Learned estimates of DFT results for materials that may not exist (not simulated directly).

Task: estimate the ML model of a learned potential result for amorphous Si-S-Te (33 at.% S and 29 at.% Te, balance Si).
Answer: density 2.86 g/cm³

Task: estimate the ML model of a learned potential result for amorphous Si33.2La2.1O55N9.7.
Answer: density 2.63 g/cm³

Q: What does an ML model of a learned potential give for amorphous Si53Au25La22 oxide?
A: The density is 4.04 g/cm³.

Task: estimate the ML model of a learned potential result for amorphous S-Se-As (32 at.% Se and 24 at.% As, balance S).
Answer: density 3.28 g/cm³

Task: estimate the ML model of a learned potential result for amorphous Ge-Te-Ga-As (29 at.% Te, 17 at.% Ga and 6 at.% As, balance Ge).
Answer: density 5.10 g/cm³

Task: estimate the ML model of a learned potential result for amorphous Si31.1Ta3.2Y1.4O48.2N16.1.
Answer: density 3.11 g/cm³

Q: What does an ML model of a learned potential give for amorphous Se-As-Ge-Sb (19 at.% As, 14 at.% Ge and 12 at.% Sb, balance Se)?
A: The density is 4.48 g/cm³.

Q: What does an ML model of a learned potential give for amorphous S-Se-Sb (30 at.% Se and 21 at.% Sb, balance S)?
A: The density is 3.83 g/cm³.

Task: estimate the ML model of a learned potential result for amorphous lanthanum silicon strontium oxide (La0.46Si0.3Sr0.24O1.53).
Answer: density 4.89 g/cm³

Q: What does an ML model of a learned potential give for amorphous S-As (24 at.% As, balance S)?
A: The density is 2.56 g/cm³.

Task: estimate the ML model of a learned potential result for amorphous La70Y27Si3 oxide.
Answer: density 5.53 g/cm³

Q: What does an ML model of a learned potential give for amorphous Si27.2Al9.3La2.3O39.8N21.4?
A: The density is 2.99 g/cm³.

Q: What does an ML model of a learned potential give for amorphous Si29As9Se27Te35?
A: The density is 3.87 g/cm³.

Task: estimate the ML model of a learned potential result for amorphous Si30.3Y4.3Ta1.4O50.5N13.4.
Answer: density 3.02 g/cm³

Task: estimate the ML model of a learned potential result for amorphous Se-Te-Ge-Ga (29 at.% Te, 28 at.% Ge and 12 at.% Ga, balance Se).
Answer: density 4.92 g/cm³

Q: What does an ML model of a learned potential give for amorphous Si22.3Ta13.1O39.4N25.2?
A: The density is 4.72 g/cm³.

Q: What does an ML model of a learned potential give for amorphous S-As-Ga (27 at.% As and 19 at.% Ga, balance S)?
A: The density is 3.34 g/cm³.

Task: estimate the ML model of a learned potential result for amorphous Al24.4Si10.6La4.3O53.4N7.3.
Answer: density 3.30 g/cm³

Q: What does an ML model of a learned potential give for amorphous Sb41As8Se51?
A: The density is 5.20 g/cm³.

Task: estimate the ML model of a learned potential result for amorphous Se-Sc-As (11 at.% Sc and 2 at.% As, balance Se).
Answer: density 4.08 g/cm³

Task: estimate the ML model of a learned potential result for amorphous As-Ge-Sb (19 at.% Ge and 5 at.% Sb, balance As).
Answer: density 4.77 g/cm³

Q: What does an ML model of a learned potential give for amorphous Al-Mg-O (cation ratio Al:Mg = 92:8)?
A: The density is 2.92 g/cm³.

Task: estimate the ML model of a learned potential result for amorphous Si62Y23Sc11Ti4 oxide.
Answer: density 3.09 g/cm³

Task: estimate the ML model of a learned potential result for amorphous silicon aluminum scandium oxide (Si0.56Al0.31Sc0.13O1.78).
Answer: density 2.52 g/cm³